Q: What does ML-r2SCAN with HSE06's shift give for amorphous Sn43Si23Te34 (remark: a learned potential made the glass; this method failed a lab check)?
A: The estimated optical band gap (Tauc) is 0.34 eV.

Q: What does ML-r2SCAN with HSE06's shift give for a-Hf–Zr–O–N (22 at.% Hf, 11.9 at.% Zr, 62.8 at.% O and 3.3 at.% N) (remark: a learned potential made the glass; this method failed a lab check)?
A: The estimated optical band gap (Tauc) is 4.45 eV.

Q: What does ML-r2SCAN with HSE06's shift give for amorphous Ni47Nb36Al17 oxide (remark: a learned potential made the glass; this method failed a lab check)?
A: The estimated optical band gap (Tauc) is 4.16 eV.

Q: What does ML-r2SCAN with HSE06's shift give for amorphous Ge49Se17Te16S18 (remark: a learned potential made the glass; this method failed a lab check)?
A: The estimated optical band gap (Tauc) is 0.66 eV.